Estimates, from a fitted model

Columns: ML-estimated direct gap [eV]; ML-estimated energy gap [electron-volts]; ML-estimated highest optical phonon frequency [meV]; ML-estimated enthalpy of formation ΔH_f [eV/atom]; ML-estimated high-frequency dielectric constant
Pmn21 BeCu2SiS4 3.59 3.36 75 -0.75 6.1
Fe0.7V1.3O3 1.35 0.97 89 -2.3 5.9
FeSn2Bi4Te10 0.14 0.16 19 -0.21 32.0
Al0.95Ga0.05As0.69Sb0.31 1.81 1.74 47 -0.47 8.9
Ca4La2SN4 2.36 1.95 75 -1.5 5.9
Sn0.891Cr0.109F (Pnma, #62) 2.11 1.55 54 -1.7 5.5
BaCsS4Sb 3.00 2.74 50 -1.2 4.46
In3Te2NO 1.16 1.04 91 -0.63 7.9
YSiAgTe4 1.14 1.09 44 -0.68 9.4
GeS0.8Se0.2 1.49 1.46 38 -0.34 11.8
Na4GeSe4 2.65 2.47 36 -1.1 4.32
Ca2Tb3Co3O11 2.34 1.64 85 -2.8 5.1
TlTeCl 1.89 1.66 25 -0.62 7.5
Na2TeW2O10 3.96 3.43 120 -2.0 3.80
Cs2AgBiBr4.7I1.3 2.45 2.18 21 -1.2 4.91
P-43m NbTl3Te4 1.44 1.18 28 -0.35 9.7
Cu0.9Ag0.1In5S8 1.63 1.35 44 -0.70 6.8
Ru0.94Al0.06O2 0.52 0.55 93 -1.2 14.6
Ni0.89Cr0.11WO4 (P2/c, #13) 2.79 2.78 110 -2.0 4.99
GeSe0.6S0.4 1.33 1.33 36 -0.32 12.5
Na8AuBrN2O6 3.50 2.71 140 -1.2 2.79
Ge0.2Ba0.8S 2.97 2.85 35 -2.0 5.2
Ba3CaZr3GeN8 2.31 2.11 99 -1.4 6.5
Sn3As3Ir 0.66 0.36 29 -0.32 22.1
Sc2ZnTe4 0.67 0.59 30 -1.2 9.3
Bi2Pb0.7Si0.3O5 2.99 2.76 110 -1.4 5.5
Al1.95Fe0.05S3 2.69 3.18 59 -1.3 6.0
K2Ge2Pd 1.26 1.16 45 -0.35 8.8
Si3P3Ag 1.46 1.56 68 -0.22 11.2
Ta0.5Hf0.5N0.66O1.34 2.82 2.36 100 -2.8 6.0
Hg3Te2H2 1.10 1.23 140 0.02 10.2
FeSn2I7 1.64 2.15 23 -0.41 6.1